A fitted model's guesses (not first-principles results):

Formula  Space group  System  Theory  Remark  Result
GaAs₀.₇₅P₀.₂₅/In₀.₁₈₇₅Ga₀.₈₁₂₅As₀.₆₈₇₅Sb₀.₃₁₂₅ heterojunction on In₀.₆₂₅Al₀.₃₇₅As(001)  -  -  ML-HSE06 with spin–orbit coupling  this method failed a lab check  valence band step from In₀.₁₈₇₅Ga₀.₈₁₂₅As₀.₆₈₇₅Sb₀.₃₁₂₅ to GaAs₀.₇₅P₀.₂₅ -0.14 eV
GdBi₂O₄I  P4/mmm  sulfur substituting for oxygen  ML-DD-RSH-CAM  further charges may be stable  (0/+) level relative to the valence band maximum 0.63 eV
(TiO₂)₀.₆₅₉(Ta₂O₅)₀.₁₆₂(TeO₂)₀.₁₄₄(Nb₂O₅)₀.₀₃₆ glass  -  -  ML-DFT (r2SCAN)  a learned potential made the glass  static k value 24.9
(SiO₂)₀.₅₉(CaO)₀.₃₄(TiO₂)₀.₀₇ glass  -  -  ML-r2SCAN with HSE06's shift  a learned potential made the glass; this method failed a lab check  estimated band gap energy by the Tauc method 4.69 eV
CoW deposited on hafnium oxide, with 2 interfacial O atoms per nm²  -  -  ML-DFT (r2SCAN)  a learned potential made the glass  work of separation W_sep without relaxation 2.89 J/m^2
Zr9NiAgPd  P4/mmm  -  ML-DFT (r2SCAN)  without LO-TO splitting  maximum zone-center phonon frequency (no LO-TO splitting) 224 cm-1
Cs3Sb2Br9  P-3m1  -  ML-r2SCAN+rVV10  without LO-TO splitting  maximum zone-center phonon frequency (no LO-TO splitting) 202 cm-1
Pt  Fm-3m  dilute Pd solute  ML-DFT (r2SCAN)  -  impurity solution energy relative to its pure element -0.21 eV
amorphous B56Si35K9 oxide  -  -  ML-r2SCAN+rVV10  a learned potential made the glass  per-atom formation energy -2.70 eV per atom
calcium vanadium copper fluoride CaV₂CuF₁₄  P2₁/m  temperature: 300  ML-DFT (r2SCAN)  -  lattice contribution to the thermal conductivity at 300 K (directional average, single isotope per element, r2SCAN + BTE) 0.90 W/mK
PtTiF6  Fdd2  -  ML-r2SCAN+U  -  formation energy -2.66 eV per atom
(Ta₂O₅)₀.₃₆₁(SiO₂)₀.₆₃₉ glass  -  -  ML-hybrid DFT (HSE06)  a learned potential made the glass  estimated electronic band gap taking tail states into account 5.03 eV
TiAl2 on Ga2AsP(110)  -  -  ML-DFT (r2SCAN)  -  interface energy per unit area 0.90 J/m^2
Sr₅Si₈O₂₁  C2/c  vacancy-mediated strontium self-diffusion, ion charge: 2, path: the easiest  ML-r2SCAN on a learned potential's paths  -  migration energy ΔE_m 1.64 eV
Pnma LaGaO3(100) on Fd-3m LiZn(100)  -  -  ML-r2SCAN+rVV10  this method failed a lab check  work of separation per unit area 1.49 J/m^2
Ta  Im3̄m  dilute Sc solute  ML-DFT (r2SCAN)  -  impurity solution energy relative to its pure element 0.85 eV
(H₃O)Cl·H₂O  P2₁/c  -  ML-hybrid DFT (HSE06)  -  estimated E_gap 6.80 eV
cesium platinum telluride Cs₂PtTe₂  Cmmm  vacant cesium site  ML-DD-RSH-CAM  further charges may be stable  (-/0) level relative to the valence band maximum 0.31 eV
TbNiZn  P-62m  (10-10) surface  ML-DFT (r2SCAN)  -  O adsorption energy (r2SCAN) -2.62 eV
BiNi₂InP₂O₁₀  P2₁/m  -  ML-r2SCAN+U and HSE06  -  static relative permittivity 12.7
bilayer Nb₂AgSe₄  -  -  ML-r2SCAN+rVV10  this method failed a lab check  separation energy per unit area 0.413 J/m^2
Ba4Ni3O10  Cmce  (001) surface  ML-DFT (r2SCAN)  -  ionisation energy 4.67 eV
Sc2CrS4  Fd-3m  -  ML-DFT (r2SCAN)  -  K_0 80 GPa
Ca8Al2Ge  Immm  (123) surface  ML-DFT (r2SCAN)  -  surface energy 0.63 J/m^2
Si₂₇Sb₃₄Te₃₉ glass  -  -  ML-r2SCAN+D3  a learned potential made the glass  ΔE_form 0.06 eV per atom
TlAgP₂Se₇  I4̄m2  -  ML-r2SCAN+rVV10  -  effective hole mass 1.48 m₀
LaAl0.25In0.75O3/LaGa0.25Sc0.75O3 on Y0.5Bi0.5ScO3(001)  -  -  an ML model of a dielectric-dependent hybrid with spin–orbit coupling  this method failed a lab check  valence band step from LaGa₀.₂₅Sc₀.₇₅O₃ to LaAl₀.₂₅In₀.₇₅O₃ 0.23 eV
sodium oxide (111)/TaVO₅ (100) interface  -  -  ML-r2SCAN+rVV10 with HSE06 band edges  -  valence band step from TaVO₅ to Na₂O 2.51 eV
Ag2CdSiTe3S  Cm  -  ML-r2SCAN+rVV10  without LO-TO splitting  maximum zone-center phonon frequency (no LO-TO splitting) 464 cm-1
amorphous Sb63Al22Ta9Ti6 oxynitride with 36% N  -  -  an ML model of a learned potential  -  density ρ 5.20 g/cc
LiCoPO₄  Cc  -  ML-r2SCAN+U  -  K_0 72 GPa
rubidium lead arsenide RbPbAs  P6₃mc  -  ML-DFT (r2SCAN)  -  electron effective mass m* 0.251 m₀